1. NiRuAl2 in Fm-3m, (331) surface: ML-RPBE ΔE_H (RPBE) -0.5 eV
2. TiCrGa6 in P4/mmm, (110) surface: ML-r2SCAN+rVV10 surface energy σ 1.4 J/m2